Machine-learning estimates, not calculations

Q: What does ML-estimated HSE06 give for a N–Cu defect pair (N$_{\mathrm{i}}$–Cu$_{\mathrm{i}}$) in monoclinic hafnium dioxide [#14] (remark: shallow levels aren't counted)?
A: The double donor level (2+/1+) below E$_c$ is 3.52 eV.